| Compound | Theory | Grain boundary segregation free energy [eV] |
|---|---|---|
| Mo with Al in solid solution (400 K) | ML-r2SCAN | -0.26 |
| Co with C in solid solution (850 K) | ML-r2SCAN | -0.65 |